an ML model of a learned potential predicts that amorphous Si62Ta33Y5 oxynitride with 9% N has a density of 4.10 g/cm3.
ML-r2SCAN+rVV10 gives a-Ca0.88Hf0.12O0.99N0.09 (remark: a learned potential made the glass) a Young's modulus E of 76 GPa.
ML-r2SCAN predicts that a BaSi6/O-terminated diamond(110) Schottky junction has an areal energy density of the interface of -3.66 J m-2.
ML-HSE06 predicts that Tl-1212 TlSr2YCu2O7 has an electronic part of the relative permittivity (ε_el) of 4.80.